Estimated by a model fitted to DFT

| compound | method | remark | work of separation [J m-2] |
|---|---|---|---|
| Ni(001) coating on B-terminated NbB2(0001) (aluminium diboride type) | ML-estimated r2SCAN+rVV10 | this method has passed no lab check, and failed one on pairs that react | 4.96 |